crystal  space group  system  theory  valence band maximum below the vacuum level [eV]
CsCuSe$_4$  P2$_1$2$_1$2$_1$, No. 19  (001) surface  ML-r2SCAN+rVV10  3.85
RbTlSe$_3$  Cmc2$_1$, No. 36  (010) surface  ML-r²SCAN  3.64
FePdSbO$_6$  P$\bar{3}$1c, No. 163  (10$\bar{1}$2) surface  ML-GGA-PBEsol  6.63
LaCu3O6  P21/c  (001) surface  ML-r²SCAN  5.94
Ba$_2$CdAs$_2$  Ibam, No. 72  (110) surface  ML-r²SCAN  2.51
Rb$_3$Mg$_6$As$_3$O$_{13}$F$_4$  Ima2, No. 46  (310) surface  ML-r²SCAN  5.50
BaHfS$_3$  R$\bar{3}$c, No. 167  (01$\bar{1}$2) surface  ML-r²SCAN  5.42
AgCu$_3$O$_2$  R$\bar{3}$m, No. 166  (01$\bar{1}$2) surface  ML-r²SCAN  5.23
InBiTe$_3$  R$\bar{3}$, No. 148  (10$\bar{1}$1) surface  ML-r2SCAN+rVV10  5.34
Be2ZnHg6Se9  P-3m1  (01-12) surface  ML-r2SCAN+rVV10  5.61
FeSn$_2$F$_{11}$  Ibam, No. 72  (010) surface  ML-r2SCAN+rVV10  9.88
Ca$_4$SnN$_4$  P2$_1$/c, No. 14  (001) surface  ML-r²SCAN  2.63
Ba$_8$La$_{15}$InO$_{32}$  R$\bar{3}$m, No. 166  (10$\bar{1}$1) surface  ML-r²SCAN  3.92
NaAlO$_2$  I4/mcm, No. 140  (101) surface  ML-r2SCAN+rVV10  5.59
TiO$_2$  Pbca, No. 61  (021) surface  ML-r²SCAN  7.70
SrNpScAg3GeF9  R3m  (01-15) surface  ML-r²SCAN  3.76
W$_3$TeSe$_5$  R3m, No. 160  (0001) surface  ML-r2SCAN+rVV10  5.03
Sr$_2$MgTeO$_6$  R$\bar{3}$m, No. 166  (10$\bar{1}$4) surface  ML-r²SCAN  5.21
PbHfO$_3$  Pnma, No. 62  (001) surface  ML-r²SCAN  5.27
Li$_2$N$_2$S$_6$  C2/m, No. 12  (001) surface  ML-r2SCAN+rVV10  6.03
Li$_2$SrGeSe$_4$  I$\bar{4}$2m, No. 121  (102) surface  ML-r2SCAN+rVV10  5.36
K$_2$C$_6$ON$_8$  Fddd, No. 70  (010) surface  ML-r²SCAN  6.19
LuMo(AsO4)3  R3c  (11-23) surface  ML-r²SCAN  7.53
BaPtSeO$_6$  P312, No. 149  (0001) surface  ML-r²SCAN  2.80